Estimated by a model fitted to DFT

Crystal  Theory  Remark  W_sep [J m-2]
cubic Fe(110) on a cubic CdTe(110) substrate  ML-r²SCAN+rVV10  this method failed a lab check: work of separation  1.46